Every entry in this file is a machine-learned estimate of what the listed functional would return, not a calculated or measured result. Some random noise has been added.

With the ML-HSE functional, the Eb (positive means attraction) for neutral defects for Ca on Y's site next to interstitial Fe in cubic Y2O3 (Ia-3) works out to 4.98 eV.
The ML-HSE functional places the complex binding energy for neutral pair from neutral constituents (positive if bound) for the Cl_O–Ti_i pair in ZnO at about -0.62 eV.
With exchange and correlation described by ML-HSE, the association energy (neutral pair from neutral constituents, positive = bound) for Si on C's site next to interstitial Ru in C (Fd-3m) is 0.8 eV.
The ML-HSE prediction for the binding energy (neutral defects, positive = bound) of a vacancy of O next to interstitial Li in α-Al2O3 (R-3c) is 1.9 eV.
This section concerns a copper substitutional on lanthanum complexed with a titanium interstitial defect in rhombohedral LaAlO3, whose E_bind (isolated defects minus complex) for neutral defects in ML-HSE is 8.78 eV.
Modelling Cr on Zn's site next to interstitial Ti in wurtzite ZnO (P63mc) with ML-HSE, one finds that the E_b for neutral defects (energy released on pairing) is 1.13 eV.
Result for Ag on Ge's site next to interstitial Li in rutile GeO2 (P42/mnm), ML-HSE level, binding energy (positive if they attract) (between neutral defects): 3.3 eV.
The ML-HSE binding energy (positive if they attract) (between neutral defects) for the Co_i-S_i complex in cubic CaF2 is 5.32 eV.
Note that the ML-HSE pairing energy (isolated neutral defects minus neutral pair, positive if bound) for the nearest-neighbour pair of phosphorus substituting for Mo and a single phosphorus atom replacing Mo in 1L-MoTe₂ is about 0.82 eV.
When the Sb(O)–Zr(Al) center in alpha-Al2O3 is treated with ML-HSE, the pair binding energy (isolated defects minus complex) for neutral pair from neutral constituents is 4.0 eV.
Estimated binding energy (positive if they attract) (between neutral defects) for a vacancy of O next to B on Ti's site in rutile TiO2 (P42/mnm) (ML-HSE): 2.7 eV.
ML-HSE puts the binding energy of the complex for neutral pair from neutral constituents (> 0 is attractive) for substitutional arsenic on the sulfur site neighboring substitutional boron on the tungsten site in 2H-tungsten disulfide at 1.0 eV.
ML-HSE binding energy of the complex for neutral pair from neutral constituents (isolated defects minus complex) for arsenic replacing lanthanum next to phosphorus replacing oxygen (As_La–P_O) in A-La2O3: about 4.0 eV.
Our ML-HSE estimate of the pair binding energy (positive = bound) for neutral pair from neutral constituents for Cu at an interstitial site neighboring Zn at the B position in zincblende BAs is about 2.1 eV.
